{"formula": "amorphous Sc68Al24Ti8 oxide", "xc": "an ML model of a learned potential", "density (d) [g/cc]": 3.69}
{"formula": "amorphous As18Sb18S64", "xc": "an ML model of a learned potential", "density (d) [g/cc]": 3.40}
{"formula": "amorphous As36Si8Se40Te16", "xc": "an ML model of a learned potential", "density (d) [g/cc]": 4.27}
{"formula": "60.5Al2O3·31.9SiO2·7.6Y2O3 glass", "xc": "an ML model of a learned potential", "density (d) [g/cc]": 3.03}
{"formula": "amorphous Si50Mg43Ti7 oxide", "xc": "an ML model of a learned potential", "density (d) [g/cc]": 2.62}
{"formula": "As28Se72 glass", "xc": "an ML model of a learned potential", "density (d) [g/cc]": 4.21}
{"formula": "La0.52Si0.48O1.001N0.493 glass", "xc": "an ML model of a learned potential", "density (d) [g/cc]": 4.94}
{"formula": "51MgO·49GeO2 glass", "xc": "an ML model of a learned potential", "density (d) [g/cc]": 3.47}
{"formula": "Ga8Sb15Se77 glass", "xc": "an ML model of a learned potential", "density (d) [g/cc]": 4.72}
{"formula": "Si0.67Al0.17La0.16O1.598N0.158 glass", "xc": "an ML model of a learned potential", "density (d) [g/cc]": 3.12}
{"formula": "amorphous Si91Ti6Mg3 oxide", "xc": "an ML model of a learned potential", "density (d) [g/cc]": 2.19}
{"formula": "amorphous Y44Al32S13Ti11 oxide", "xc": "an ML model of a learned potential", "density (d) [g/cc]": 4.14}
{"formula": "Si30As28Sb16Se26 glass", "xc": "an ML model of a learned potential", "density (d) [g/cc]": 4.25}
{"formula": "Si10As17Te34Se39 glass", "xc": "an ML model of a learned potential", "density (d) [g/cc]": 4.48}
{"formula": "amorphous Si56Ta44 oxide", "xc": "an ML model of a learned potential", "density (d) [g/cc]": 4.25}
{"formula": "Ga16Ge25Sb31Se28 glass", "xc": "an ML model of a learned potential", "density (d) [g/cc]": 5.23}
{"formula": "amorphous Al60Si33La7 oxide", "xc": "an ML model of a learned potential", "density (d) [g/cc]": 2.95}
{"formula": "amorphous As31Ge16Si12Te41", "xc": "an ML model of a learned potential", "density (d) [g/cc]": 4.82}
{"formula": "Ge13Si15Se14S58 glass", "xc": "an ML model of a learned potential", "density (d) [g/cc]": 2.23}
{"formula": "89.5SiO2·10.5Al2O3 glass", "xc": "an ML model of a learned potential", "density (d) [g/cc]": 2.25}
{"formula": "amorphous Al64Si17Sc14Sr5 oxide", "xc": "an ML model of a learned potential", "density (d) [g/cc]": 3.01}
{"formula": "amorphous As87Ta13 oxynitride with 36% N", "xc": "an ML model of a learned potential", "density (d) [g/cc]": 4.67}
{"formula": "68.4SiO2·18.4Y2O3·13.2Ta2O5 glass", "xc": "an ML model of a learned potential", "density (d) [g/cc]": 4.21}
{"formula": "amorphous Si84La16 oxynitride with 9% N", "xc": "an ML model of a learned potential", "density (d) [g/cc]": 2.99}
{"formula": "Y0.39Si0.35Ta0.26O1.336N0.399 glass", "xc": "an ML model of a learned potential", "density (d) [g/cc]": 5.33}
{"formula": "amorphous Mg63Ta23Si14 oxide", "xc": "an ML model of a learned potential", "density (d) [g/cc]": 4.60}
{"formula": "Si4Sb10Se86 glass", "xc": "an ML model of a learned potential", "density (d) [g/cc]": 4.29}
{"formula": "Si0.65Mg0.35O0.967N0.455 glass", "xc": "an ML model of a learned potential", "density (d) [g/cc]": 2.72}
{"formula": "SiTiON glass (25.7 at.% Si, 11 at.% Ti, 43 at.% O and 20.3 at.% N)", "xc": "an ML model of a learned potential", "density (d) [g/cc]": 2.95}
{"formula": "As44Te12S44 glass", "xc": "an ML model of a learned potential", "density (d) [g/cc]": 3.63}
{"formula": "Ga19Ge17Si7S57 glass", "xc": "an ML model of a learned potential", "density (d) [g/cc]": 3.06}
{"formula": "Ge26Te10S64 glass", "xc": "an ML model of a learned potential", "density (d) [g/cc]": 2.78}